All values below are estimates from a machine-learned model of what the named method would give, not calculations or measurements. Some random noise has been added.

The ML-estimated HSE prediction for the pair binding energy (neutral pair from neutral constituents, positive if bound) of a gallium-on-silicon substitution complexed with a boron interstitial in β-N₄Si₃ is 5.73 eV.
The pair binding energy (neutral pair from neutral constituents, energy cost of separating the pair) for Br on N's site next to H on N's site in h-BN (P63/mmc), according to ML-estimated HSE, is 6.0 eV.
Checked the ML-estimated HSE binding energy of the complex for neutral pair from neutral constituents (positive means attraction) for Cl on O's site next to interstitial Al in cubic Sc2O3 (Ia-3) and got about -0.9 eV.
With ML-estimated HSE, the binding energy (drop in energy from two distant neutral defects to one neutral pair) for the 1NN complex of a single bromine atom replacing Se with platinum on the W sublattice in single-layer WSe2 is 2.7 eV.
The entry for the bismuth–iron complex (Bi$_{\mathrm{O}}$–Fe$_{\mathrm{La}}$) in hexagonal La$_2$O$_3$ (P$\bar{3}$m1) records the ML-estimated HSE binding energy (positive if they attract) (between neutral defects) as 3.2 eV.
ML-estimated HSE puts the E_bind (neutral defects, energy cost of separating the pair) for a vacancy of In next to Ti on Ga's site in CuAu-I ordered InGaAs2 (P-4m2, an ordered alloy) at 0.9 eV.
If you need the binding energy (positive if they attract) (between neutral defects) for interstitial Cr next to interstitial Ru in h-BN (P63/mmc), ML-estimated HSE gives about 1.5 eV.
Question: For the Co-P pair (Co_i–P_O) in disilicon dinitride oxide (Cmc21), what is the pair binding energy for neutral pair from neutral constituents (isolated defects minus complex) in ML-estimated HSE? Answer: 4.4 eV.
